Wherever a method is named below, the value is a machine-learned estimate of what it would give, not a calculation or measurement. Some random noise has been added.

Density functional theory with ML-estimated r2SCAN+rVV10 puts the relaxed work of separation (impurity left on the energetically preferred surface) for Ir(111)/rhenium diboride-type ReB2(10-10) with 10.4 atoms/nm² of S between film and substrate (remark: this method has passed no lab check, and failed one on pairs that react) at 1.8 J/m².
With ML-estimated r2SCAN+rVV10, the work of separation for Ag(111) on RuO2(110) (rutile structure) with 6.8 atoms of H per square nanometre where the two meet (remark: this method has passed no lab check, and failed one on pairs that react) is 1.1 J/m².
According to ML-estimated r2SCAN, the film-substrate work of separation (including relaxation, with the impurity remaining on the surface where it is more stable) for Na(110) in contact with bixbyite-type Sc2O3(110) across an interface containing N at a dose of 1.1e15 cm^-2 (remark: not checked against measurements) equals 1.0 J/m².
For Sn(100)/MoO2(-101) (tugarinovite structure) with 7.4 S atoms per square nanometre between film and substrate (remark: not checked against measurements), the relaxed separation work (lower of the values for leaving the impurity on the film or on the substrate) at the ML-estimated r2SCAN level of theory is 0.4 J/m2.
For W(110) deposited over 11.2 H atoms per square nanometre on V2C(111) (ζ-Fe2N structure) (remark: not checked against measurements), ML-estimated r2SCAN gives the impurity-modified work of separation as 2.7 J/m².
In the case of the Ru(0001)-on-O-ended delafossite-type PdCoO2(0001) interface carrying 4.2 C atoms per square nanometre (remark: not checked against measurements), the relaxed separation energy per unit area from ML-estimated r2SCAN is 2.4 J/m2.
With exchange and correlation described by ML-estimated r2SCAN, the separation energy per unit area (after relaxation, impurity kept on the side that minimizes the energy) for the Ag(111)-on-Ti2N(101) (anti-rutile structure) interface carrying H at 3.5 atoms per nm² (remark: not checked against measurements) is 1.3 J/m2.
At the ML-estimated r2SCAN level, the work of separation (relaxed, with the impurity staying on whichever surface gives the lower energy) for a layer of V(110) on a substrate of TiO2(100) (rutile structure) with S at 0.38 monolayer coverage sandwiched between them (remark: not checked against measurements) is 0.7 J/m².
